Machine-learned estimates follow: all values approximate what the named method would give, and none is a calculation or measurement. Some random noise has been added.

Here the pairing energy (positive means attraction) for neutral pair from neutral constituents for a vacancy of P next to interstitial vanadium in zinc-blende GaP (F-43m) is given by estimated HSE06 as 2.95 eV.
With estimated HSE06, the association energy (energy cost of separating the pair) for neutral defects for the Y–vacancy complex (Y_Si–V_Si) in 4H-CSi is about 1.40 eV.
This section concerns a substitutional Ag impurity adjacent to the Co interstitial in diamond (C), whose binding energy (positive if they attract) (between neutral defects) in estimated HSE06 is 4.7 eV.
The table lists the estimated HSE06 Eb (neutral defects, > 0 is attractive) for interstitial F neighboring interstitial Pd in quartz (SiO₂) (P3₂21) as 5.0 eV.
Turning to the As_Sb–Br_Sb center in zinc-blende gallium(III) antimonide (F-43m), the estimated HSE06 E_b for neutral defects (isolated defects minus complex) amounts to 0.31 eV.
The estimated HSE06 functional places the binding energy (positive if they attract) (between neutral defects) for the nickel–chromium complex (Ni<sub>W</sub>–Cr<sub>i</sub>) in tungstenite (WS<sub>2</sub>) (P6<sub>3</sub>/mmc) at 4.4 eV.
Checked the estimated HSE06 complex binding energy (positive if bound) for neutral defects for the O–Al complex (O_i–Al_i) in AsGa and got about 1.8 eV.
Note that the estimated HSE06 binding energy (positive if they attract) (between neutral defects) for As on Sb's site next to Ti on Ga's site in zinc-blende GaSb (F-43m) is about 0.9 eV.
Next is a complex of substitutional Se on the F site and an interstitial Au atom in cubic calcium fluoride, where estimated HSE06 puts the binding energy of the complex (isolated defects minus complex) for neutral defects at about 1.52 eV.
According to estimated HSE06, the pair binding strength (energy by which the neutral pair lies below its separate neutral constituents) for 1L WS2 with Ca occupying one W site sitting right next to the Fe_W substitutional defect equals 1.07 eV.
In this work, the E_bind for neutral defects (energy cost of separating the pair) for a defect pair of a molybdenum substitutional on titanium and a calcium substitutional on titanium in rutile TiO2 (P42/mnm, tetragonal) at the estimated HSE06 level is 2.1 eV.
In the case of a vanadium-for-tungsten substitution paired with a vacant selenium site in 2H-tungsten diselenide, the binding energy (positive if they attract) (between neutral defects) from estimated HSE06 is 0.32 eV.
The estimated HSE06 binding energy of the complex for neutral pair from neutral constituents (energy released on pairing) for the P_{O}–Sb_{O} center in anatase titanium dioxide is 1.4 eV.
According to estimated HSE06, the Eb (neutral pair from neutral constituents, isolated defects minus complex) for a substitutional P impurity at the O site neighboring a substitutional Si impurity at the Zn site (P_{O}–Si_{Zn}) in monoclinic IGZO (P2/m, ordered alloy) equals 2.1 eV.
For reference, the estimated HSE06 binding energy (energy released when two neutral defects form a neutral pair) for one Co atom in place of a host Mo atom directly beside an adsorbed Ti atom in 1L MoS2 is about 4.7 eV.
Next is the vacancy-barium pair (v_Al–Ba_Al) in alpha-Al2O3, where estimated HSE06 puts the E_bind (neutral pair from neutral constituents, positive = bound) at 1.3 eV.
We report the estimated HSE06 association energy (positive = bound) for neutral defects for a defect pair of Ta on the Ga site and an interstitial Pt atom (Ta$_{\mathrm{Ga}}$–Pt$_{\mathrm{i}}$) in GaSb as 1.5 eV.
